crystal & space group & method & result \\
\hline
orthorhombic C22H14Br2N2 & Pnc2 & ML-r2SCAN+rVV10 & mh* 4.8 m₀ \\
Zn5TeS4 & I-4m2 & ML-r2SCAN+rVV10 & shear modulus G 32.5 GPa \\